These calculated values have been blurred a little, so none is exact

According to approximate HSE06, La on Hf's site next to Ta on Hf's site in polar orthorhombic HfO2 has a binding energy in the neutral charge state of 4.36 eV. According to approximate HSE06, a complex of a Mg_Zn substitution and tin replacing a zinc atom in wurtzite ZnO (P63mc) has a charge-conserving binding energy for Mg_Zn(0) + Sn_Zn(+2) → Mg_Zn–Sn_Zn(+2) of -0.09 eV. According to approximate HSE06, a nearest-neighbor pair of an extra, interstitial O atom and In on the Ga site in beta-Ga2O3 (C2/m) has a ε(+1/0) above the valence band maximum of 1.44 eV. At the approximate HSE06 level, aluminum substituting for silicon paired with a missing silicon atom in 3C-SiC (remark: Al_Si–v_Si(-1) can rearrange into a lower defect; Al_Si–v_Si can rearrange into a lower defect) shows a transition level for -1/-2 relative to the VBM of 2.25 eV. At the approximate HSE06 level, N on Ge's site next to Sn on Ge's site in alpha-Ge shows a binding energy at E_F = mid-gap of 0.74 eV. At the approximate HSE06 level, Si at an Y site beside Al in place of one Y atom in bixbyite Y2O3 shows a E_B (neutral) of 0.86 eV. At the approximate HSE06 level, the 1NN complex of Hf substituting for Al with interstitial N in wurtzite AlN shows a transition level below conduction band (0/-2) of 1.47 eV. At the approximate HSE06 level, a nearest-neighbor pair of a Sn atom occupying a Si site and substitutional Al on the Si sublattice in low quartz (SiO2) shows a binding energy (positive if they attract) (Fermi level at the valence band's top) of 0.22 eV.